* CsCaVS4 in P21/m: ML-DFT-HSE06 estimated band gap 2.44 eV
* BaMn(CO$_{3}$)F$_{2}$ in P6$_{3}$/m: ML-DFT-HSE06 estimated band gap 5.70 eV
* SnTa$_{8}$O$_{21}$ (tin tantalum oxide) in I-42m: ML-DFT-HSE06 estimated band gap 3.44 eV
* Ca$_{2}$FeCuCl$_{4}$F$_{4}$ in C2/c: ML-DFT-HSE06 estimated band gap 2.08 eV
* Tl$_{3}$Y$_{2}$BiSe$_{6}$ (thallium yttrium bismuth selenide) in C2/m: ML-DFT-HSE06 estimated band gap 1.20 eV
* Ba$_{2}$LuBiO$_{6}$ (barium lutetium bismuth oxide) in R-3: ML-DFT-HSE06 estimated band gap 3.38 eV
* CsKTiS$_{3}$ (cesium potassium titanium sulfide) in C2/m: ML-DFT-HSE06 estimated band gap 2.79 eV
* Na$_{2}$UTiO$_{6}$ (sodium uranium titanium oxide) in Fm-3m: ML-DFT-HSE06 estimated band gap 3.53 eV
* Na$_{3}$PS$_{4}$ in P-42$_{1}$c: ML-DFT-HSE06 estimated band gap 3.44 eV
* LiF in P63mc: ML-HSEsol estimated band gap 10.21 eV
* Er2Hf2Se7 in Fd-3m: ML-DFT-HSE06 (remark: 4f levels left out) estimated band gap 1.21 eV
* Ba$_{6}$CaTeO$_{10}$ in C222$_{1}$: ML-DFT-HSE06 estimated band gap 4.24 eV
* Na$_{8}$OSe$_{3}$ in Pm-3m: ML-DFT-HSE06 estimated band gap 2.82 eV
* GaPO4 in P21: ML-DD-r2SCANH estimated band gap 9.41 eV
* ZnCo$_{2}$Se$_{4}$ (zinc cobalt selenide) in Fd-3m: ML-DFT-HSE06 estimated band gap 1.21 eV
* BaCaSb$_{2}$O$_{7}$ in P2$_{1}$: ML-DFT-HSE06 estimated band gap 3.53 eV
* Mg-Al-Zn compound Mg$_{2}$AlZn in Imma: ML-DFT-HSE06 estimated band gap 0.00 eV
* CaCdSi$_{2}$P$_{4}$ in C2: ML-DFT-HSE06 estimated band gap 1.43 eV
* Mg9Be13Sn2As6P6 in P2/c: ML-DFT-HSE06 estimated band gap 0.84 eV
* ZrP2Se6 in R3: ML-GW (G0W0 from r2SCAN) estimated band gap 2.66 eV
* Pb$_{8}$Sn$_{7}$ScTe$_{16}$ (lead tin scandium telluride) in Cm: ML-DFT-HSE06 estimated band gap 0.00 eV
* Rb$_{3}$GeTeS$_{3}$ in C2/m: ML-DFT-HSE06 estimated band gap 2.04 eV
* BaZn$_{2}$P$_{2}$ (barium zinc phosphide) in P-3m1: ML-DFT-HSE06 estimated band gap 1.00 eV
* Rb$_{2}$MgO$_{2}$ (rubidium magnesium oxide) in Cmc2$_{1}$: ML-evGW0 estimated band gap 5.13 eV
* Hg15BeGe16Sb31P in P1: ML-HSEsol estimated band gap 0.07 eV
* AgMgInTe$_{3}$ (silver magnesium indium telluride) in Cm: ML-DFT-HSE06 estimated band gap 1.26 eV
* La3Ir7Au2 in R-3m: ML-DFT-HSE06 estimated band gap 0.00 eV
* C$_{40}$H$_{24}$S$_{2}$ in P-1: ML-DFT-HSE06 estimated band gap 2.19 eV
* C$_{14}$H$_{13}$CuBi$_{5}$O$_{2}$ in P-1: ML-DFT-HSE06 estimated band gap 1.50 eV
* Rb3In2Sn3BiCl14 in P-3m1: ML-DFT-HSE06 estimated band gap 2.74 eV
* Be3Hf2O7 in P-421m: ML-DFT-HSE06 estimated band gap 5.70 eV
* C$_{22}$H$_{12}$Cl$_{2}$N$_{2}$O in P-1: ML-DFT-HSE06 estimated band gap 2.55 eV